Calculated results with some random noise added

approximate HSE06 run on monoclinic HfO2 (space group P21/c), Li interstitial beside a Zr atom occupying a Hf site (remark: some electrons of Zr_Hf–Li_i(0) may be the host's own) finished: transition level for +1/0 relative to the VBM = 5.12 eV
approximate HSE06 run on monoclinic ZrO2, Cl substituting for O next to a single O vacancy finished: binding energy (positive if they attract) (between neutral defects) = 0.66 eV
approximate HSE06 run on SiGe, ordered as zinc blende (the real alloy is random), vacancy of Ge next to interstitial H (remark: v_Ge–H_i(0) can rearrange into a lower defect; v_Ge(0) can rearrange into a lower defect) finished: neutral complex dissociation energy = 2.93 eV
approximate HSE06 run on alpha-Al2O3 (space group R-3c), Si on Al's site next to Zn on Al's site finished: binding energy for Si_Al(-1) + Zn_Al(-1) → Si_Al–Zn_Al(-2) = -0.08 eV